Rough figures, taken from calculations and perturbed at random.

If approximate r2SCAN is used for an interfacial Mg_Ge or Mg_Si defect in the Ge/Si(110) heterostructure (0.8×10¹⁴/cm²), the resulting segregation energy from bulk Si is -1.04 eV.
For TaRh3 on ZnO(10-10) (remark: this method failed its lab check), the approximate r²SCAN with HSE06 band edges φBn is -0.31 eV.
Next is Mn-doped W at 400 K, where approximate r2SCAN puts the ΔG_seg (bulk → GB) at about -0.90 eV.
Estimated migration barrier in all three dimensions for C migration by the interstitial mechanism in CdTe (F-43m, zinc-blende, charge 0, unpaired electrons: 2) (remark: If the spin changes on the way, to 0 unpaired electrons, the barrier in r2SCAN could be as low as 0.78 eV; If the spin changes on the way, to 0 unpaired electrons, the barrier in HSE06 could be as low as 0.80 eV) (approximate HSE06): about 1.0 eV.
